Estimated by a model fitted to DFT

With ML-predicted HSE06, we obtain for a complex of Se replacing a Ge atom and substitutional Ti on the Ge sublattice in germanium a complex binding energy with E_F at the valence band's top of 0.39 eV.

With ML-estimated r2SCAN, we obtain for Br interstitial in the +3 charge state in GaP in F-43m (zinc-blende) an activation energy for migration of 1.67 eV.

Calculations on the nearest-neighbour configuration of one Re atom in place of a host In atom and the N interstitial in bixbyite In2O3 in Ia-3 with ML-predicted HSE06 yield an equilibrium binding energy at the conduction band's bottom of 1.6 eV.

With estimated HSE06, we obtain for Ag on the Al sublattice and substitutional Mo on the Al site side by side in rhombohedral LaAlO3 (remark: shallow levels aren't counted) a (+3/+2) level measured from the valence band maximum of 0.52 eV.

Calculations on the nearest-neighbour pair of one Al atom in place of a host Ti atom and substitutional S on the O site in anatase TiO2 with ML-predicted HSE06 yield a binding energy of the complex formed via Al_Ti(-1) + S_O(+8) → Al_Ti–S_O(+7) of 1.71 eV.

With ML-estimated HSE06, we obtain for the interstitial As atom in charge state +5 in Sc2O3 (bixbyite) a migration barrier of 2.25 eV.

Calculations on an interstitial Cl atom and Be on the Ga sublattice side by side in beta-Ga2O3 with ML-estimated HSE06 yield a pair binding energy at total charge +1 of 1.03 eV.

With ML-estimated HSE06, we obtain for As on N's site next to Mo on Al's site in wurtzite AlN in P63mc an energy released by the reaction As_N(0) + Mo_Al(+2) → As_N–Mo_Al(+2) of 0.85 eV.

Calculations on a complex of manganese replacing a silicon atom and a C_i interstitial in hafnon, HfSiO4 with surrogate HSE06 yield a binding energy for all-neutral constituents of 2.79 eV.

Calculations on the first-neighbour pair formed by one Sc atom in place of a host Mg atom and I occupying one O site in rock-salt MgO with ML-HSE06 (remark: shallow levels aren't counted) yield a 0/-2 ionization level above the VBM of 6.52 eV.

With surrogate HSE06, we obtain for Bi on Si's site next to Pd on Si's site in silicon a neutral-state association energy of 0.82 eV.

With surrogate HSE06, we obtain for a complex of substitutional In on the C site and a single Ag atom replacing C at nearest-neighbour separation in diamond (C) a complex binding energy for total charge -1 of 4.23 eV.

Calculations on the Lu_Si substitutional defect in the first coordination shell of a single N atom replacing C in 3C-SiC in F-43m with ML-predicted HSE06 (remark: shallow levels aren't counted) yield a thermodynamic charge transition level (+1/0) from the valence band of 0.17 eV.

Calculations on a nearest-neighbor pair of interstitial carbon and rhenium on the gallium site in zinc-blende GaAs with ML-HSE06 yield a binding energy (attraction positive) for Re_Ga(+2) + C_i(0) → Re_Ga–C_i(+2) of 0.61 eV.

With surrogate HSE06, we obtain for the nearest-neighbour pair of Na at an interstitial site and the Ti-on-Zr substitution in monoclinic ZrO2 a pair binding energy at total charge +2 of 0.27 eV.

With ML-estimated HSE06, we obtain for Hf at a site normally held by Zr directly beside the Sc-on-Hf substitution in Hf0.5Zr0.5O2 in hafnia's polar orthorhombic form, with Hf and Zr in alternate (001) planes an energy gain upon Hf_Zr(-1) + Sc_Hf(-1) → Hf_Zr–Sc_Hf(-2) of -0.04 eV.